A fitted model's guesses for materials that may not exist.

| compound | space group | functional | density ρ [g/cc] |
|---|---|---|---|
| La3AlNb12O36 | Cm, #8 | ML-HSEsol | 5.34 |